Surrogate-model predictions (not simulated directly)

ML-r2SCAN+rVV10 with HSE06 band edges run on ML ZrS3 contacted by TiTe2 (remark: this method failed a lab check) finished: Schottky barrier to the conduction band = 0.34 eV
ML-r2SCAN+rVV10 with HSE06 band edges run on ML SnO contacted by IrTe2 (remark: this method failed a lab check) finished: Schottky barrier to the conduction band = 2.26 eV
ML-r2SCAN+rVV10 with HSE06 band edges run on monolayer WSSe (S side down) on Ni(100) (remark: this method failed a lab check) finished: Schottky barrier to the conduction band = 0.70 eV
ML-r2SCAN+rVV10 with HSE06 band edges run on ML SnO contacted by As (0001) (remark: this method failed a lab check) finished: Schottky barrier to the conduction band = 2.04 eV
ML-r2SCAN+rVV10 with HSE06 band edges run on ML WSe2 contacted by Cr (100) (remark: this method failed a lab check) finished: Schottky barrier to the conduction band = 0.66 eV
ML-r2SCAN+rVV10 with HSE06 band edges run on ML MoSe2 contacted by Sc (0001) (remark: this method failed a lab check) finished: Schottky barrier to the conduction band = 0.71 eV
ML-r2SCAN+rVV10 with HSE06 band edges run on ML MoTe2 contacted by CoSi2 (110) (remark: this method failed a lab check) finished: Schottky barrier to the conduction band = 0.57 eV
ML-r2SCAN+rVV10 with HSE06 band edges run on monolayer GaS on Pd(100) (remark: this method failed a lab check) finished: Schottky barrier to the conduction band = 1.15 eV
ML-r2SCAN+rVV10 with HSE06 band edges run on monolayer MoS2 on Ta(100) (remark: this method failed a lab check) finished: Schottky barrier to the conduction band = 0.91 eV
ML-r2SCAN+rVV10 with HSE06 band edges run on ML MoSSe (S side down) contacted by Fe (110) (remark: this method failed a lab check) finished: Schottky barrier to the conduction band = 0.63 eV
ML-r2SCAN+rVV10 with HSE06 band edges run on ML ZrS3 contacted by Ca2N (remark: this method failed a lab check) finished: Schottky barrier to the conduction band = 0.19 eV
ML-r2SCAN+rVV10 with HSE06 band edges run on ML α-In2Se3 (octahedral In down) contacted by NbC (100) (remark: this method failed a lab check) finished: Schottky barrier to the conduction band = -0.53 eV
ML-r2SCAN+rVV10 with HSE06 band edges run on ML BiOBr contacted by Pb (100) (remark: this method failed a lab check) finished: Schottky barrier to the conduction band = -0.40 eV
ML-r2SCAN+rVV10 with HSE06 band edges run on ML MoSi2N4 contacted by Rh (100) (remark: this method failed a lab check) finished: Schottky barrier to the conduction band = 0.40 eV
ML-r2SCAN+rVV10 with HSE06 band edges run on ML MoSSe (Se side down) contacted by ZrSiS (remark: this method failed a lab check) finished: Schottky barrier to the conduction band = 1.25 eV
ML-r2SCAN+rVV10 with HSE06 band edges run on ML SnO contacted by AuIn2 (111) (remark: this method failed a lab check) finished: Schottky barrier to the conduction band = 1.69 eV
ML-r2SCAN+rVV10 with HSE06 band edges run on monolayer MoS2 on W(111) (remark: this method failed a lab check) finished: Schottky barrier to the conduction band = 0.72 eV
ML-r2SCAN+rVV10 with HSE06 band edges run on ML arsenene contacted by Mo (100) (remark: this method failed a lab check) finished: Schottky barrier to the conduction band = 1.12 eV
ML-r2SCAN+rVV10 with HSE06 band edges run on ML MoSi2N4 contacted by IrO2 (110) (remark: this method failed a lab check) finished: Schottky barrier to the conduction band = 1.63 eV
ML-r2SCAN+rVV10 with HSE06 band edges run on ML GeSe contacted by TiTe2 (remark: this method failed a lab check) finished: Schottky barrier to the conduction band = 1.62 eV
ML-r2SCAN+rVV10 with HSE06 band edges run on monolayer HfSe2 on Ni(111) (remark: this method failed a lab check) finished: Schottky barrier to the conduction band = 0.23 eV
ML-r2SCAN+rVV10 with HSE06 band edges run on ML TiS3 contacted by Ti2CCl2 (remark: this method failed a lab check) finished: Schottky barrier to the conduction band = 0.33 eV
ML-r2SCAN+rVV10 with HSE06 band edges run on ML WSSe (S side down) contacted by Al (110) (remark: this method failed a lab check) finished: Schottky barrier to the conduction band = 0.31 eV
ML-r2SCAN+rVV10 with HSE06 band edges run on ML WSe2 contacted by NiAl (110) (remark: this method failed a lab check) finished: Schottky barrier to the conduction band = 0.75 eV